Output of a DFT surrogate for known or invented materials (not first-principles results)

compound & method & remark & Φm,eff [eV] \\
\hline
crystalline WTaC2 on amorphous ZrO2 & ML-r2SCAN meta-GGA & a learned potential made the glass; this method failed a lab check & 4.01 \\
crystalline NbTi gate electrode on a-ZrO2, interfacial oxygen 2 nm⁻² & ML-r2SCAN meta-GGA & a learned potential made the glass; this method failed a lab check & 3.61 \\
CrZr gate electrode on a-Al2O3 & ML-r2SCAN meta-GGA & a learned potential made the glass; this method failed a lab check & 3.62 \\
Y3Bi gate electrode on a-Al2O3 & ML-r2SCAN meta-GGA & a learned potential made the glass; this method failed a lab check & 3.34 \\
Nb3Al on amorphous ZrO2 with 7 O/nm² between them & ML-r2SCAN meta-GGA & a learned potential made the glass; this method failed a lab check & 4.02 \\
Sc3Nb gate electrode on a-ZrO2 & ML-r2SCAN meta-GGA & a learned potential made the glass; this method failed a lab check & 3.59 \\
Bi3Ru gate electrode on a-Al2O3, interfacial oxygen 4.5 nm⁻² & ML-r2SCAN meta-GGA & a learned potential made the glass; this method failed a lab check & 4.83 \\
crystalline HfSi on amorphous Al2O3 & ML-r2SCAN meta-GGA & a learned potential made the glass; this method failed a lab check & 3.79 \\
Zr3Ni gate electrode on a-HfSiO4 & ML-r2SCAN meta-GGA & a learned potential made the glass; this method failed a lab check & 3.90 \\
Hf3Ru gate electrode on a-SiO2 & ML-r2SCAN meta-GGA & a learned potential made the glass; this method failed a lab check & 3.71 \\
Pb3Tc gate electrode on a-Al2O3, interfacial oxygen 2 nm⁻² & ML-r2SCAN meta-GGA & a learned potential made the glass; this method failed a lab check & 4.40 \\
crystalline Mo3NbN4 on amorphous ZrO2 with 2 O/nm² between them & ML-r2SCAN meta-GGA & a learned potential made the glass; this method failed a lab check & 4.22 \\
AuNb gate electrode on a-Al2O3 & ML-r2SCAN meta-GGA & a learned potential made the glass; this method failed a lab check & 4.43 \\
Cu3Ta gate electrode on a-SiO2 & ML-r2SCAN meta-GGA & a learned potential made the glass; this method failed a lab check & 4.03 \\
BaNb gate electrode on a-HfSiO4 & ML-r2SCAN meta-GGA & a learned potential made the glass; this method failed a lab check & 3.60 \\
crystalline Ti3MoC4 on amorphous HfO2 & ML-r2SCAN meta-GGA & a learned potential made the glass; this method failed a lab check & 4.34 \\
crystalline HfTaC2 on amorphous ZrO2 & ML-r2SCAN meta-GGA & a learned potential made the glass; this method failed a lab check & 3.83 \\
CoLa gate electrode on a-ZrO2 & ML-r2SCAN meta-GGA & a learned potential made the glass; this method failed a lab check & 3.55 \\
CoZr gate electrode on a-HfSiO4 & ML-r2SCAN meta-GGA & a learned potential made the glass; this method failed a lab check & 3.87 \\
BeTa gate electrode on a-HfSiO4 & ML-r2SCAN meta-GGA & a learned potential made the glass; this method failed a lab check & 4.05 \\
Rh3Tc gate electrode on a-Al2O3 & ML-r2SCAN meta-GGA & a learned potential made the glass; this method failed a lab check & 4.69 \\
crystalline CuTa on amorphous Al2O3 & ML-r2SCAN meta-GGA & a learned potential made the glass; this method failed a lab check & 4.03 \\
crystalline Mo3NbN4 on amorphous HfO2 & ML-r2SCAN meta-GGA & a learned potential made the glass; this method failed a lab check & 3.87 \\
BiSn on amorphous HfO2 & ML-r2SCAN meta-GGA & a learned potential made the glass; this method failed a lab check & 4.36 \\